Estimated by a model fitted to DFT

formula; space group; case; method; remark; transition level above valence band (-1/-3) [eV]
monoclinic HfO2; P21/c; La on Hf's site next to a vacancy of Hf; ML-predicted hybrid DFT (HSE06); shallow levels aren't counted; 2.14